compound & symmetry & functional & remark & highest phonon wavenumber at q = 0 (without LO–TO splitting) [1/cm] \\
\hline
Y6CrBi2 & P-62m & ML-r2SCAN+rVV10 & without LO-TO splitting & 195 \\
BaSrCaWO6 & P222 & ML-r²SCAN & without LO-TO splitting & 838 \\
LaVFe2MoO9 & P-1 & ML-r2SCAN+U & without LO-TO splitting & 808 \\
FeAgSeS & Cc & ML-r²SCAN & without LO-TO splitting & 346 \\
Ra2CdGe2O7 & P-421m & ML-r²SCAN & without LO-TO splitting & 812 \\
RbInSe2 & I-42m & ML-r2SCAN+rVV10 & without LO-TO splitting & 223 \\
AgLaW$_2$O$_8$ & C2/m, No. 12 & ML-HSE & without LO-TO splitting & 949 \\
VTiMoO$_6$ & P4$_2$nm, No. 102 & ML-r2SCAN+U & without LO-TO splitting & 795 \\
Ruddlesden-Popper Sr$_3$Fe$_2$O$_7$ & - & ML-PBEsol+U & without LO-TO splitting & 534 \\
MnHfTiO6 & P42nm & ML-r2SCAN+U & without LO-TO splitting & 804 \\
Sr$_3$GaRhO$_6$ & R$\bar{3}$c, No. 167 & ML-r²SCAN & without LO-TO splitting & 626 \\
LaAc$_3$Fe$_2$Ga$_2$O$_{12}$ & R32, No. 155 & ML-r²SCAN & without LO-TO splitting & 702 \\